ML estimates for real and hypothetical materials:

Task: estimate the ML-HSE06 hybrid DFT result for ZnW2O7 [P21].
Answer: Δn 0.185

Task: estimate the ML-HSE06 hybrid DFT result for MgHf(BO₃)₂ [R3̄, rhombohedral].
Answer: Δn 0.109